Predictions of a model fitted to DFT (not first-principles results):

HfSn on Si(110), with segregated H | ML-r2SCAN | interfacial energy γ 0.33 J m-2
YPt₂ on a ZnTe(001) substrate | ML-r2SCAN | interfacial energy γ 0.29 J m-2
ZrMo₂ on a BAs(001) substrate | ML-r2SCAN | interfacial energy γ 0.46 J m-2
TaS₂ on an AlGaN₂(0001̄) substrate | ML-r2SCAN | interfacial energy γ 0.98 J m-2
HfN on CdSe(10-10) | ML-r2SCAN | interfacial energy γ 0.63 J m-2
Ca₅Ge₃ on a diamond(110) substrate | ML-r2SCAN | interfacial energy γ 3.94 J m-2
TaS2 on GaN(000-1) | ML-r2SCAN | interfacial energy γ 0.87 J m-2
PdSb on a diamond(110) substrate | ML-r2SCAN | interfacial energy γ 4.46 J m-2
TiSi on a F-terminated diamond(110) substrate | ML-r2SCAN | interfacial energy γ -3.44 J m-2
HfRh on an InP(100) substrate | ML-r2SCAN | interfacial energy γ 0.11 J m-2
PtAl₂ on an AlGaAs₂(110) substrate | ML-r2SCAN | interfacial energy γ 0.97 J m-2
YSe on a c-BN(110) substrate | ML-r2SCAN | interfacial energy γ 2.77 J m-2
VPd₂ on a CdSe(0001) substrate | ML-r2SCAN | interfacial energy γ 0.62 J m-2
Hf3Ge2 on GaN(0001) | ML-r2SCAN | interfacial energy γ 0.24 J m-2
LaZn on a SiGe(100) substrate | ML-r2SCAN | interfacial energy γ -1.02 J m-2
Y2C on AlGaN2(10-10) | ML-r2SCAN | interfacial energy γ -1.07 J m-2